Output of a DFT surrogate for real and hypothetical materials

silicon diarsenide (SiAs₂) (space group Pbam, No. 55), Se(As) by ML-r2SCAN+rVV10 with HSE06 band edges (remark: further charges may be stable) => donor level (+/0) above E_v 1.2 eV
Rb₄K₄Hg₃CdTe₄ (space group Ima2, No. 46) by ML-r2SCAN+rVV10 => predicted bandgap 1.5 eV
Na₂CaV₄O₁₂ (space group P6₃, No. 173), neutral v(O), O-rich by ML-DFT-r2SCAN => energy of formation 3.8 eV
YCd₂ (space group Cmcm, No. 63), (130) slab by ML-r2SCAN+rVV10 => surface energy σ 1.2 J/m^2
InGaP₂–a-Ta₀.₉Al₀.₁O₂.₄ interface by ML-r2SCAN with hybrid band edges (remark: a learned potential made the glass; this method failed a lab check) => ΔE_c (Ta₀.₉Al₀.₁O₂.₄ minus InGaP₂) 1.2 eV
B₀.₆₃Al₀.₂₉Ta₀.₀₈O₁.₁₈₉N₀.₂₆₁ glass by ML-r2SCAN+rVV10 (remark: a learned potential made the glass) => Young's modulus 78 GPa
Y₆Ag₂P (space group C222, No. 21) by ML-DFT-r2SCAN => ω_p 1.6 eV
C₁₂H₈N₂O₆S (space group Pmn2₁, No. 31), (100) slab by ML-DFT-r2SCAN => surface energy σ 0.1 J/m^2
orthorhombic silver indium sulfide, Mn(In), in the growth that favours it most by ML-r2SCAN with HSE06 band edges (remark: further charges may be stable) => defect formation energy with E_F halfway between the VBM and CBM 0.4 eV
Sr3P14 (space group P21/c), Si on P's site, in the growth that favours it most by ML-r2SCAN with HSE06 band edges (remark: further charges may be stable) => defect formation energy with E_F halfway between the VBM and CBM 1.1 eV
InGaAs (In fraction 0.6875)/HgMgTe (Hg fraction 0.125) on a (001) CdS substrate by ML-HSE06 + spin-orbit coupling (remark: this method failed a lab check) => valence-band edge of In₀.₆₈₇₅Ga₀.₃₁₂₅As above that of Hg₀.₁₂₅Mg₀.₈₇₅Te 0.3 eV
NaSbO₃/SrGeO₃ on a (001) NdGaO₃ substrate by an ML model of a dielectric-dependent hybrid + spin-orbit coupling (remark: this method failed a lab check) => valence-band edge of NaSbO₃ above that of SrGeO₃ -1.0 eV